Predictions of a model fitted to DFT for real and hypothetical materials:

amorphous Lu2Ge2O7/4H-SiC
functional: ML-r²SCAN with hybrid band edges
remark: a learned potential made the glass; this method failed a lab check
conduction-band offset ΔEc (Lu2Ge2O7 relative to 4H-SiC): 0.15 eV

amorphous Al0.8Be0.2O1.4 on GaP
functional: ML-r²SCAN with hybrid band edges
remark: a learned potential made the glass; this method failed a lab check
conduction-band offset ΔEc (Al0.8Be0.2O1.4 relative to GaP): 1.95 eV

amorphous Nb0.8Zr0.2O2.06N0.23/4H-SiC
functional: ML-r²SCAN with hybrid band edges
remark: a learned potential made the glass; this method failed a lab check
conduction-band offset ΔEc (Nb0.8Zr0.2O2.06N0.23 relative to 4H-SiC): -0.40 eV

amorphous Mg2Ga2O5/GaN
functional: ML-r²SCAN with hybrid band edges
remark: a learned potential made the glass; this method failed a lab check
conduction-band offset ΔEc (Mg2Ga2O5 relative to GaN): 0.61 eV

amorphous Al2Hf2O7 on InGaAs2
functional: ML-r²SCAN with hybrid band edges, after melting in r²SCAN
remark: this method failed a lab check
conduction-band offset ΔEc (Al2Hf2O7 relative to InGaAs2): 3.09 eV

amorphous La0.6Ga0.4O1.5/4H-SiC
functional: ML-r²SCAN with hybrid band edges
remark: a learned potential made the glass; this method failed a lab check
conduction-band offset ΔEc (La0.6Ga0.4O1.5 relative to 4H-SiC): 0.11 eV

amorphous Mg0.7Sc0.3O1.15 on Ge
functional: ML-r²SCAN with hybrid band edges
remark: a learned potential made the glass; this method failed a lab check
conduction-band offset ΔEc (Mg0.7Sc0.3O1.15 relative to Ge): 2.58 eV

amorphous HfxGe1−xO2 (x = 0.7)/SiGe3
functional: ML-r²SCAN with hybrid band edges
remark: a learned potential made the glass; this method failed a lab check
conduction-band offset ΔEc (Hf0.7Ge0.3O2 relative to SiGe3): 2.08 eV

amorphous Si2Ta2O9 on InSb
functional: ML-r²SCAN with hybrid band edges
remark: a learned potential made the glass; this method failed a lab check
conduction-band offset ΔEc (Si2Ta2O9 relative to InSb): 2.87 eV

amorphous Y0.7Nb0.3O1.8/GaN
functional: ML-r²SCAN with hybrid band edges
remark: a learned potential made the glass; this method failed a lab check
conduction-band offset ΔEc (Y0.7Nb0.3O1.8 relative to GaN): 1.21 eV

amorphous La0.6Tm0.4O1.5/4H-SiC
functional: ML-r²SCAN with hybrid band edges
remark: a learned potential made the glass; this method failed a lab check; 4f levels left out
conduction-band offset ΔEc (La0.6Tm0.4O1.5 relative to 4H-SiC): 0.05 eV

amorphous Ga0.9Sc0.1O1.5/4H-SiC
functional: ML-r²SCAN with hybrid band edges
remark: a learned potential made the glass; this method failed a lab check
conduction-band offset ΔEc (Ga0.9Sc0.1O1.5 relative to 4H-SiC): -0.82 eV

amorphous Mg0.8Sc0.2O1.1 on 4H-SiC
functional: ML-r²SCAN with hybrid band edges
remark: a learned potential made the glass; this method failed a lab check
conduction-band offset ΔEc (Mg0.8Sc0.2O1.1 relative to 4H-SiC): 0.10 eV

amorphous Nd0.7Si0.3O1.65/GaN
functional: ML-r²SCAN with hybrid band edges
remark: a learned potential made the glass; this method failed a lab check; 4f levels left out
conduction-band offset ΔEc (Nd0.7Si0.3O1.65 relative to GaN): 2.18 eV

amorphous Si0.8P0.2O2.1/InAlAs2
functional: ML-r²SCAN with hybrid band edges
remark: a learned potential made the glass; this method failed a lab check
conduction-band offset ΔEc (Si0.8P0.2O2.1 relative to InAlAs2): 3.38 eV

amorphous Ta0.9Sr0.1O1.71N0.43/Ga2AsSb
functional: ML-r²SCAN with hybrid band edges
remark: a learned potential made the glass; this method failed a lab check
conduction-band offset ΔEc (Ta0.9Sr0.1O1.71N0.43 relative to Ga2AsSb): 1.34 eV

amorphous Zr0.9Hf0.1O1.71N0.19/4H-SiC
functional: ML-r²SCAN with hybrid band edges
remark: a learned potential made the glass; this method failed a lab check
conduction-band offset ΔEc (Zr0.9Hf0.1O1.71N0.19 relative to 4H-SiC): 0.08 eV

amorphous Ba0.8Si0.2O1.2/4H-SiC
functional: ML-r²SCAN with hybrid band edges
remark: a learned potential made the glass; this method failed a lab check
conduction-band offset ΔEc (Ba0.8Si0.2O1.2 relative to 4H-SiC): 0.34 eV

amorphous Si0.6Sc0.4O1.8/GaSb
functional: ML-r²SCAN with hybrid band edges
remark: a learned potential made the glass; this method failed a lab check
conduction-band offset ΔEc (Si0.6Sc0.4O1.8 relative to GaSb): 3.17 eV

amorphous La0.6P0.4O1.5 on monolayer WS2
functional: ML-r²SCAN with hybrid band edges
remark: a learned potential made the glass; this method failed a lab check
conduction-band offset ΔEc (La0.6P0.4O1.5 relative to WS2): 3.42 eV

amorphous Be0.9Ti0.1O1.1/Ge7Sn
functional: ML-r²SCAN with hybrid band edges
remark: a learned potential made the glass; this method failed a lab check
conduction-band offset ΔEc (Be0.9Ti0.1O1.1 relative to Ge7Sn): 3.15 eV

amorphous Ta0.7Ga0.3O2.2/GaN
functional: ML-r²SCAN with hybrid band edges
remark: a learned potential made the glass; this method failed a lab check
conduction-band offset ΔEc (Ta0.7Ga0.3O2.2 relative to GaN): 1.51 eV

amorphous Sr0.8Zn0.2O1 on GaN
functional: ML-r²SCAN with hybrid band edges
remark: a learned potential made the glass; this method failed a lab check
conduction-band offset ΔEc (Sr0.8Zn0.2O1 relative to GaN): 0.87 eV

amorphous Si0.7Cu0.3O1.7/InAs
functional: ML-r²SCAN with hybrid band edges
remark: a learned potential made the glass; this method failed a lab check
conduction-band offset ΔEc (Si0.7Cu0.3O1.7 relative to InAs): 3.81 eV

amorphous B0.5Ti0.5O1.5N0.17/4H-SiC
functional: ML-r²SCAN with hybrid band edges
remark: a learned potential made the glass; this method failed a lab check
conduction-band offset ΔEc (B0.5Ti0.5O1.5N0.17 relative to 4H-SiC): 0.14 eV

amorphous Nb0.9Hf0.1Se2.45/1L-WS2
functional: ML-r²SCAN with hybrid band edges
remark: a learned potential made the glass; this method failed a lab check
conduction-band offset ΔEc (Nb0.9Hf0.1Se2.45 relative to WS2): 0.57 eV

amorphous Si0.7P0.3O2.15/GaSb
functional: ML-r²SCAN with hybrid band edges
remark: a learned potential made the glass; this method failed a lab check
conduction-band offset ΔEc (Si0.7P0.3O2.15 relative to GaSb): 3.84 eV

amorphous B0.6Y0.4O1.29N0.14/GaN
functional: ML-r²SCAN with hybrid band edges
remark: a learned potential made the glass; this method failed a lab check
conduction-band offset ΔEc (B0.6Y0.4O1.29N0.14 relative to GaN): 2.84 eV

amorphous Ti0.9Sc0.1S1.95/GaN
functional: ML-r²SCAN with hybrid band edges
remark: a learned potential made the glass; this method failed a lab check
conduction-band offset ΔEc (Ti0.9Sc0.1S1.95 relative to GaN): 0.60 eV

amorphous B0.6Ti0.4O1.7/GaN
functional: ML-r²SCAN with hybrid band edges
remark: a learned potential made the glass; this method failed a lab check
conduction-band offset ΔEc (B0.6Ti0.4O1.7 relative to GaN): 1.57 eV

amorphous Mg0.8Nd0.2O1.1/InGaP2
functional: ML-r²SCAN with hybrid band edges
remark: a learned potential made the glass; this method failed a lab check; 4f levels left out
conduction-band offset ΔEc (Mg0.8Nd0.2O1.1 relative to InGaP2): 1.56 eV

amorphous Sc0.5Ti0.5O1.07N0.46/Si3Ge
functional: ML-r²SCAN with hybrid band edges
remark: a learned potential made the glass; this method failed a lab check
conduction-band offset ΔEc (Sc0.5Ti0.5O1.07N0.46 relative to Si3Ge): 0.48 eV